Properties predicted by machine learning for possibly hypothetical materials.

We ran an ML model of a dielectric-dependent hybrid + SOC on the SrSnO3–NaTa0.5Sb0.5O3 heterointerface (substrate: Sr0.5Pb0.5Hf0.5Sn0.5O3(001)) (remark: this method failed a lab check) and found that its valence band discontinuity ΔEv (positive if higher in SrSnO3) is -0.21 eV.
We ran ML-r2SCAN+rVV10 on a film of NaScO2 (0001) [R-3m] on YScO3 (001) [Pnma] (remark: this method failed a lab check) and found that its work of separation is 0.91 J m-2.
We ran ML-r²SCAN on monoclinic C2H5NS (space group P21/c) (temperature: 300) and found that its isotopically pure average lattice thermal conductivity at 300 K (r2SCAN, BTE) is 1.57 W m⁻¹ K⁻¹.
When a (001)-oriented tetragonal Th2GaSb3 surface (space group P-4m2) is calculated with ML-r²SCAN, the adsorption energy E_ads of Cl at the r2SCAN level is -1.48 eV.
We ran ML-HSE on K2NiS2 (space group Immm) and found that its E_form is -1.01 eV/atom.
When amorphous Si0.53Zr0.24La0.23O1.105N0.52 is calculated with ML-r2SCAN+rVV10 (remark: a learned potential made the glass), the formation energy is -2.69 eV/atom.
When amorphous 43Ta2O5–42Bi2O3–15Nb2O5 (mol%) is calculated with ML-r2SCAN+rVV10 (remark: a learned potential made the glass), the E is 67 GPa.
When a (11-26)-oriented surface of rhombohedral silicon monoselenide (SiSe) (space group R3m) is calculated with ML-r2SCAN+D4, the surface energy σ is 0.32 J m-2.
When the interface between YIr and AlAs (110) is calculated with ML-r²SCAN, the γ_int is 0.02 J m-2.
We ran ML-DD-RSH-CAM on O vacancy in CaSO4 (space group Pnma) (remark: further charges may be stable) and found that its donor level (+/0) above Ev is 3.75 eV.
We ran ML-r²SCAN on hexagonal Dy4SiOSe6 (space group P63mc) (remark: 4f levels left out) and found that its predicted electronic band gap is 1.65 eV.
When monoclinic Sb2Te4As2AuSe3 (space group Pc) is calculated with ML-HSE, the predicted electronic band gap is 0.04 eV.